Estimates for ideal, clean interfaces

ML-estimated r2SCAN+rVV10 run on Pnma NiSi(001) on Cmcm Ca3VN3(010) (remark: this method failed a lab check: work of separation) finished: work of separation = 1.88 J/m²
ML-estimated r2SCAN+rVV10 run on Rh(001) on SiO2(001) (α-cristobalite structure) (remark: this method failed a lab check: a work of adhesion's change between two substrates) finished: work of separation = 2.19 J/m²
ML-estimated r2SCAN+rVV10 run on P-3m1 TiTe2(0001) on P6/mmm TaB2(0001) finished: work of separation = 1.66 J/m²
ML-estimated r2SCAN+rVV10 run on P6/mmm TiB2(0001) on P42/mnm ZnF2(100) (remark: this method failed a lab check: work of separation) finished: work of separation = 3.46 J/m²
ML-estimated r2SCAN+rVV10 run on CoPt (001)/Nb4N5 (001) finished: work of separation = 2.94 J/m²
ML-estimated r2SCAN+rVV10 run on P63/mcm Zr5Ge3(10-10) on I-42d MgSiAs2(110) (remark: this method failed a lab check: work of separation) finished: work of separation = 2.46 J/m²
ML-estimated r2SCAN+rVV10 run on P-421m BaSe3(100) on F-43m AlSb(111)B finished: work of separation = 1.3 J/m²
ML-estimated r2SCAN+rVV10 run on trinickel silicide (110)/titanium digermanide (010) finished: work of separation = 3.74 J/m²
ML-estimated r2SCAN+rVV10 run on NbRu (110)/tetragonal barium titanate (100) (remark: this method failed a lab check: work of separation) finished: work of separation = 2.57 J/m²
ML-estimated r2SCAN+rVV10 run on TmTl (110)/Cu3VS4 (100) (remark: this method failed a lab check: work of separation) finished: work of separation = 1.79 J/m²
ML-estimated r2SCAN+rVV10 run on KSmS2 (10-14)/lanthanum yttrium oxide (001) finished: work of separation = 0.94 J/m²
ML-estimated r2SCAN+rVV10 run on Hf2Ge (112)/cobalt disilicide (110) finished: work of separation = 3.71 J/m²
ML-estimated r2SCAN+rVV10 run on copper tantalum selenide (110)/lanthanum chromite (100) finished: work of separation = 0.95 J/m²
ML-estimated r2SCAN+rVV10 run on RbTbS2 (10-14)/dicalcium silicate (010) finished: work of separation = 0.94 J/m²
ML-estimated r2SCAN+rVV10 run on P-3m1 Ta2C(01-11) on P4/mbm Mo3B2(100) finished: work of separation = 4.38 J/m²
ML-estimated r2SCAN+rVV10 run on Fm-3m PbS(110) on P42/mnm RuIn3(101) finished: work of separation = 1.09 J/m²
ML-estimated r2SCAN+rVV10 run on copper (100)/SrCaGe (100) (remark: this method failed a lab check: work of separation) finished: work of separation = 1.17 J/m²
ML-estimated r2SCAN+rVV10 run on thallium (10-11)/beryllium selenide (111)A (remark: this method failed a lab check: work of separation) finished: work of separation = 0.54 J/m²
ML-estimated r2SCAN+rVV10 run on rhombohedral barium titanate (11-20)/silver aluminate (10-10) finished: work of separation = 0.8 J/m²
ML-estimated r2SCAN+rVV10 run on Ag(111) on SrMoO4(001) (scheelite structure) (remark: this method failed a lab check: a work of adhesion's change between two substrates) finished: work of separation = 0.49 J/m²
ML-estimated r2SCAN+rVV10 run on hafnium (10-10)/AuSn4 (010) finished: work of separation = 2.73 J/m²
ML-estimated r2SCAN+rVV10 run on zinc selenide (100)/strontium stannate (101) finished: work of separation = 1.13 J/m²
ML-estimated r2SCAN+rVV10 run on Pm-3m TiRu(110) on Pnma CoB(001) finished: work of separation = 4.63 J/m²
ML-estimated r2SCAN+rVV10 run on Fm-3m Co2FeAl(110) on P63/mmc Nb2AlC(0001) finished: work of separation = 5.04 J/m²